## gypsum (CaSO4·2H2O), (001) surface plane
ML-r2SCAN+U results
ionisation energy: 7.5 eV

## Sc4ZrN5 in I4/m
ML-PBEsol results
bulk resistivity at room temperature: 12 μΩ·cm

## Y2Pt2Al in Immm, (010) surface plane
ML-r2SCAN results
work function φ: 3.7 eV

## AlAu2S in Cmcm, (130) surface plane
ML-r2SCAN+rVV10 results
work function φ: 4.9 eV

## Ge2NiO5 in C2/c
ML-r2SCAN+U results
remark: without LO-TO splitting
ω_max(Γ): 835 1/cm

## Sr4Se3S in R-3m
ML-r2SCAN results
Tr(κL)/3 of the isotopically pure material at 300 K (BTE, r2SCAN functional): 9 W/(m·K)

## amorphous Al–Pb–O (23 at.% Al, 21.2 at.% Pb and 55.8 at.% O)
ML-r2SCAN results
remark: a learned potential made the glass
low-frequency dielectric constant: 14

## MnTl3Te4 in R3m
ML-r2SCAN+rVV10 results
plasma frequency: 2.0 eV

## Hf2AlGe4 in P-4m2
ML-r2SCAN results
bulk modulus: 117 GPa

## In0.375Al0.4375Ga0.1875As/In0.375Al0.625P0.75Sb0.25 heterojunction on InP(001)
ML-HSE06 + SOC results
remark: this method failed a lab check
CBO (second layer − the first layer): 0.2 eV

## Ca4ScMg5 in P4/mmm
ML-PBEsol + SOC results
bulk resistivity at room temperature: 20 μΩ·cm

## Nb3Ag2Bi3C3 in R3m, (11-20) surface
ML-PBEsol results
surface energy: 1.2 J m⁻²